Crystal	Space group	Case	Functional	Remark	Result
orthorhombic Co7BeSi3	Pmma, No. 51	-	ML-DFT (r2SCAN)	-	formation energy -0.29 eV per atom
Mg/ZnSe(110) stack	-	-	ML-DFT (r2SCAN)	-	interface energy -1.09 J/m²
monoclinic Rb2HgSiTe4	C2, No. 5	-	ML-r²SCAN+rVV10	-	formation energy -0.64 eV per atom
rhombohedral C12H24INaO6	R-3, No. 148	I(H), under the most favorable growth conditions for the defect	ML-r²SCAN with HSE06 band edges	further charges may be stable	formation energy with Fermi level in mid gap 2.48 eV
amorphous S33Ga27Pb25Hf15 oxide	-	-	ML-r²SCAN+rVV10	a learned potential made the glass	formation energy -2.15 eV/atom
a-TiO2–Nb2O5–La2O3 (91.9 mol% TiO2, 5.9 mol% Nb2O5, 2.2 mol% La2O3)	-	-	ML-r²SCAN+rVV10	a learned potential made the glass	Young's modulus 116 GPa
amorphous Fe70Ge30 oxide	-	-	ML-r²SCAN+rVV10	a learned potential made the glass	density 4.80 g/cm³
bilayer NbOsS4	-	-	ML-r²SCAN+rVV10	this method failed a lab check	work of separation 0.370 J/m²
BaZnO2(01-12) [P3121]/AlGaAs2(100) [P-4m2] [zincblende (110)] heterostructure	-	-	ML-r²SCAN+rVV10 with HSE06 band edges	-	valence offset (film less substrate) -2.14 eV
tetragonal K3Rb7V3Te2S9	I41md, No. 109	-	ML-r²SCAN+rVV10	-	mean electron effective mass 7.2 electron masses
NaTa2In	P4/nmm	-	ML-DFT (PBEsol)	-	formation energy 0.06 eV per atom
ML ZrS2 supported on ZrC(100)	-	-	ML-r²SCAN+rVV10 with HSE06 band edges	this method failed a lab check	electron barrier 0.27 eV